Crystal  Space group  Theory  Remark  Result
amorphous boron zirconium hafnium oxynitride (Zr/(B+Zr+Hf) = 0.34, Hf/(B+Zr+Hf) = 0.24, N/(N+O) = 0.44)  -  ML-r2SCAN with HSE06's shift  a learned potential made the glass; this method failed a lab check  predicted Tauc band gap 3.55 eV
YPTeSe3  P-1  ML-r2SCAN+rVV10  -  predicted band gap Eg 0.91 eV